Estimates, from a fitted model

Table. ML-estimated volume per atom [Å³ per atom].
Ca2SnO6H6 = 10.64
As2CErH2NaO7 = 12.61
H9RuC4NO3 = 9.35
Ba2LiCBr3N2 = 23.7
PdBr4 = 28.5
MnK2BaS8P2 = 25.6
MnH9SN4Cl2 = 10.80
Cu3LaSr2O7 = 12.84
Tm0.576Tb0.384Te = 28.6
C2Ga2As3 = 18.96
IrCaBa3O6 = 16.03
Ho3Sr5O = 37.7
H5C4S2F2N = 11.58
tetragonal Nd0.9Sr0.1NiO2 (space group P4/mmm, tetragonal) = 12.59
BiCs2LiF6 = 18.27
Cu9Mn3Y2P7 = 14.27
AgSbSe6S16O6F30 = 18.09
triclinic C7H5Cl2IN2O3 (space group P-1, triclinic) = 13.58
Cs3NdAg6O12 = 17.15
Pb3Cr2S6 = 21.5
Mn1.8Fe1.2O4 = 10.90
TeP4Rh6 = 14.60
TbAlSi (space group Cmcm) = 19.82
Ce2.7La0.3Ag0.81PbO7 = 15.00